Formula; Method; Remark; Energy of formation per atom [eV/atom]
amorphous GeSiSe (atomic ratio Ge:Si:Se = 24:6:70); ML-r2SCAN+D3; a learned potential made the glass; -0.2
amorphous PbS (atomic ratio Pb:S = 35:65); ML-r2SCAN+D3; a learned potential made the glass; -0.4
amorphous GaSbS (atomic ratio Ga:Sb:S = 37:13:50); ML-r2SCAN+D3; a learned potential made the glass; -0.5
amorphous SiAsTeS (atomic ratio Si:As:Te:S = 8:40:7:45); ML-r2SCAN+D3; a learned potential made the glass; -0.1